ML estimates for possibly hypothetical materials

According to ML-r2SCAN+rVV10, TaCd2F6 [P-1, triclinic] (remark: without LO-TO splitting) has a maximum zone-center phonon frequency (no LO-TO splitting) of 611 1/cm. According to ML-r2SCAN+U, with HSE06's ε∞, InAg2GdO4 [P-3m1, trigonal] has an εs of 9.7. At the ML model of the study of adsorption in HSE06 (starting from r2SCAN's structures) level, a (011)-oriented surface of Ga6Ag2Ca [Immm, orthorhombic] shows a nitrogen adsorption energy calculated with the HSE06 hybrid functional of 0.30 eV. At the ML-r2SCAN on a learned potential's paths level, Ba migration by the vacancy mechanism in Ba2TlAlO5 [P63/mmc] (charge: 2, path: the easiest) shows an E_mig of 1.56 eV. At the ML-r²SCAN level, C9H7BN10 [P-1, triclinic] shows an effective mass of holes of 12.8 m₀. At the ML-r²SCAN level, amorphous Ti8B4Se88 (remark: a learned potential made the glass) shows a dens. of 4.16 g/cm3. At the ML-r²SCAN level, a (0001)-oriented surface of Pt2IrNi [R3m, rhombohedral] shows a work function Φ of 5.38 eV. According to ML-RPBE, a (20-1)-oriented surface of Fe3Se4 [C2/m, monoclinic] has an oxygen adsorption energy calculated with the RPBE functional of 1.74 eV.